These calculated values have been blurred a little, so none is exact

alpha-quartz SiO2, C-on-Si substitution paired with the S-on-O substitution at nearest-neighbour distance; approximate HSE06 (remark: C_Si–S_O(-2) can rearrange into a lower defect; some electrons of C_Si–S_O(-2) may be the host's own; C_Si–S_O can rearrange into a lower defect; the host may rearrange around C_Si–S_O(-2)); distance of the -1/-2 level below the conduction band 1.13 eV
monoclinic ZrO2, Ti on the Zr site; approximate HSE06 (remark: the host may rearrange around Ti_Zr(+2)); transition level below conduction band (+2/+1) 4.51 eV